Estimates, from a fitted model

# ML-estimated band gap [electron volts]; ML-estimated energy of formation [eV per atom]; ML-estimated Young's modulus [GPa]; ML-estimated polycrystalline bulk modulus [GPa]; ML-estimated thermal conductivity [W/(m K)]
PTa8.94W0.06O25: 4.17 -3.00 170 200 2.9
rhombohedral AlTiCaP3O12 (R-3): 3.35 -2.95 140 90 3.0
cubic InAs0.83P0.17 (F-43m): 0.52 -0.31 73 61 11
RbZnBi: 0.12 -0.35 35 25 1.9
CePCl: 1.35 -2.02 80 60 1.8
MoS1.96Se0.04: 1.85 -0.98 90 54 65
LaBr2.85Cl0.15: 5.34 -2.37 35 31 0.8
Si0.059Ge0.926Sn0.0142Pb0.0008: 0.67 -0.01 110 74 9